Estimates, from a fitted model

ML-estimated C_12 [GPa]
phosphorus mononitride, 21.7
Ti₀.₈₁V₀.₁₉, 92
Mo5SiO2, 186
Ce₂NiAl₄Ge₂, 54
HoNi2B2N (I4/mmm), 155
AsO₃, 34.8
CuFeSb₆, 36.1
LaSi₃, 54